Machine-learning estimates for known or invented materials (not simulated directly):

ML-r2SCAN+rVV10 predicts that MoSSe monolayer (Se side down) in contact with VTe2 has an unrelaxed W_sep of 0.30 J/m^2.
ML-r2SCAN+rVV10 predicts that PtTe2 monolayer in contact with TaC (100) has an unrelaxed W_sep of 0.96 J/m^2.
ML-r2SCAN+rVV10 predicts that HfSe2 monolayer in contact with Pd (110) has an unrelaxed W_sep of 1.41 J/m^2.
ML-r2SCAN+rVV10 predicts that monolayer WSi2N4 on HfSiS has an unrelaxed W_sep of 0.32 J/m^2.
ML-r2SCAN+rVV10 predicts that Sb2Te3 monolayer in contact with Ag (110) has an unrelaxed W_sep of 0.87 J/m^2.
ML-r2SCAN+rVV10 gives WSSe monolayer (S side down) in contact with HfN (100) an unrelaxed W_sep of 1.42 J/m^2.
ML-r2SCAN+rVV10 gives MoSSe monolayer (S side down) in contact with graphite an unrelaxed W_sep of 0.33 J/m^2.
ML-r2SCAN+rVV10 predicts that TiS3 monolayer in contact with ZrSiSe has an unrelaxed W_sep of 0.31 J/m^2.
ML-r2SCAN+rVV10 gives monolayer WS2 on Cu(100) an unrelaxed W_sep of 0.95 J/m^2.
ML-r2SCAN+rVV10 predicts that monolayer PdS2 on AuIn2(111) has an unrelaxed W_sep of 0.52 J/m^2.
ML-r2SCAN+rVV10 gives GeS monolayer in contact with Cu (110) an unrelaxed W_sep of 1.72 J/m^2.
ML-r2SCAN+rVV10 gives Bi2Te3 monolayer in contact with Y (0001) an unrelaxed W_sep of 3.52 J/m^2.